Surrogate-model predictions

compound; functional; remark; work of separation W_sep [J m⁻²]
Cu(111) on Ca-ended CaSnO3(010) (orthorhombic perovskite structure); ML-r2SCAN+rVV10; this method failed a lab check: a work of adhesion's change between two substrates; 0.98
Sb (0001) on MgWO4 (010); ML-r2SCAN+rVV10; this method failed a lab check: a work of adhesion's change between two substrates; 0.31
Li (110) (Im-3m) grown on FeSi (110) (P213); ML-r2SCAN+rVV10; this method failed a lab check: work of separation; 2.39
NiAs (10-10) (P63/mmc) grown on RuSb2 (110) (Pnnm); ML-r2SCAN+rVV10; this method failed a lab check: work of separation; 1.42
Au (100) (Fm-3m) grown on CsAgO (110) (I4/m); ML-r2SCAN+rVV10; this method failed a lab check: work of separation; 0.66
ScPt (110) (Pm-3m) grown on Ti3B4 (001) (Immm); ML-r2SCAN+rVV10; -; 2.78
P-6m2 WC(10-10) on P4/mmm MnPd(101); ML-r2SCAN+rVV10; -; 3.24
ZnCl2 (100) (Pna21) grown on ZrO2 (111) (Fm-3m); ML-r2SCAN+rVV10; -; 0.93